Cu2ZnSiS4(010)/GaAs(110) heterostructure; ML-r²SCAN+rVV10 with HSE06 band edges; valence offset (film less substrate): -0.67 eV
Zr3Ti2Ge3 (P63/mcm), (0001) surface; ML-r²SCAN; adsorption energy of NH3 by r2SCAN: -1.57 eV
Eu2Y27Mn2Ge2C4 (Cm); ML-HSE06; estimated band gap: 0.00 eV
glassy Y0.71Hf0.15Si0.14O1.645; ML-r²SCAN (remark: a learned potential made the glass); static dielectric constant: 16.8
HoNiAl (P-62m); ML-r²SCAN; phonon-limited resistivity at 300 K: 37.0 μΩ cm
Be5CO5 (Cm); ML-r²SCAN; shear modulus: 143 GPa
glassy La0.65Zr0.28Nb0.07O1.71; ML-r²SCAN (remark: a learned potential made the glass); static dielectric constant: 25.5
glassy Ge15Sb6Se56Te23; ML-r²SCAN with HSE06's shift (remark: a learned potential made the glass; this method failed a lab check); estimated Tauc gap: 1.18 eV
crystalline Ru3Mo gate electrode on a-Al2O3, with 2 interfacial O atoms per nm²; ML-r²SCAN (remark: a learned potential made the glass; this method failed a lab check); effective work function: 4.74 eV
glassy Ge27S36Sb37; ML-r²SCAN+D3 (remark: a learned potential made the glass); formation energy: -0.07 eV/atom
glassy As18Ge12Se50Te20; ML-r²SCAN+D3 (remark: a learned potential made the glass); estimated gap without tail states: 1.47 eV
bilayer GeSeS; ML-r²SCAN+rVV10 (remark: this method failed a lab check); work of separation: 0.246 J/m²
LiBeP (P63/mmc); ML-r²SCAN+rVV10; estimated band gap: 1.36 eV
amorphous Si58Al21La21 oxynitride with 37% N; an ML model of a learned potential; density: 3.73 g/cm³
CaIn2Se4 (Cccm); ML-r²SCAN+rVV10; shear modulus: 18.6 GPa
ScMnGaC (P-3m1); ML-HSE06; estimated band gap: 0.00 eV